ML estimates for possibly hypothetical materials (not simulated directly):

When Al5LaS10Sr (space group #14) is calculated with ML-DFT-r2SCAN, the effective mass of a hole (m*h) is 3.0 m0.

We ran ML-r²SCAN+rVV10 with HSE06 band edges on trigonal Pd3P2S8(0001) on a monoclinic ScAl3N4(010) [wurtzite (11-20)] substrate and found that its valence-band edge of Pd3P2S8 above that of ScAl3N4 is -0.9 eV.